compound & space group & case & method & remark & result \\
\hline
CaCu2O3 & Cmmm & - & ML-r2SCAN shifted to the HSE06 gap & - & ν_d 9 \\
P4/mmm CoPt(001) on P41212 SiO2(100) & - & - & ML-r2SCAN+rVV10 & - & potential step due to the interface dipole -1.9 eV \\
Si2C & R-3m & - & ML-r2SCAN & - & average acoustic velocity 6.7 km s⁻¹ \\
Mg5TeW2Se8 & P3m1 & - & ML-r2SCAN+rVV10 & - & mean phonon frequency 177 1/cm \\
La(AsO3)3 & Cc & - & ML-r2SCAN, of the electrons alone, at long wavelengths & - & linear birefringence 0.04 \\
TaZnGaAl & Pmmm & - & ML-r2SCAN & - & Fermi velocity v_F (rms) 8 ×10⁵ m/s \\
P42/mnm MgF2(100) on P-3m1 CaMg2As2(0001) & - & - & ML-r2SCAN+rVV10 & - & potential step due to the interface dipole 0.4 eV \\
La4Ta2O11 & P-1 & - & ML-r2SCANh & - & estimated minimum direct band gap 5.1 eV \\
Y3Mn2VS8 & R-3m & - & ML-r2SCAN & - & mean phonon frequency 198 1/cm \\
Sr3Ti2O7 & I4/mmm & Al on Ti's site & ML-r2SCAN with HSE06 band edges & further charges may be stable & (1+/0) charge transition level below the CBM 3.0 eV \\
MoOTe7Br5 & Pcca & - & ML-r2SCAN+rVV10 shifted to the HSE06 gap & - & estimated energy difference ΔE (absorption onset minus band gap) 0.16 eV \\
RbLiO & Cmce & - & ML-r2SCAN shifted to the HSE06 gap & - & c-axis refractive index at 589 nm 1.8 \\
AlGeTe3 & R-3 & - & ML-r2SCAN+rVV10 & - & cohesive energy of the solid 3.3 eV/atom \\
Rb5La4Si4O16F & I-4 & - & ML-r2SCAN & - & m*_DOS,h 13 m0 \\
MnCo3Al2 & Cmmm & - & ML-r2SCAN & - & interband contribution to ε_2 at 0.75 eV 32 \\
TaNbRu2Sb2 & Pm & - & ML-r2SCAN & - & cohesive energy including spin-orbit coupling 5.7 eV/atom \\
hexagonal magnesium(10-10) on top of tetragonal AgYTe2(001) & - & - & ML-r2SCAN+rVV10 & - & shortest interatomic distance across the interface 2.8 angstrom \\
Si2N & P31m & - & ML-r2SCAN & - & cohesive energy of the solid 5.2 eV/atom \\
CuCoF5 & C2/c & - & ML-r2SCAN+U+rVV10 & - & m*_DOS,h 10 m0 \\
CrRh5Al2 & P-1 & - & ML-r2SCAN & - & volume dependence of the magnetic moment, ∂ln m/∂ln V 1.5 \\
calcioaravaipaite (Ca2PbAlF9) & - & - & ML-r2SCAN+rVV10 & - & estimated volumetric deformation potential of the energy gap -1.3 eV \\
YAg5S4 & Immm & - & ML-HSE06 & - & estimated band-gap energy (incl. SOC) 1.0 eV \\
In3PS3 & Cmc21 & temperature: 300 K & ML-r2SCAN+rVV10 & - & coherences' conductivity κ_C as a percentage of total lattice thermal conductivity 3 \\
CsZr2MoO6 & Amm2 & - & ML-r2SCAN & - & cohesive energy of the solid 6.4 eV/atom \\